{"formula": "PaAlBr4Cl3F", "sg": "P1", "xc": "ML-DFT (r2SCAN)", "dE_g/dP [meV/GPa]": -9}
{"formula": "CoW2TiB3", "sg": "Cmcm", "xc": "ML-DFT (r2SCAN)", "density of states at the Fermi level [per eV per atom]": 0.368}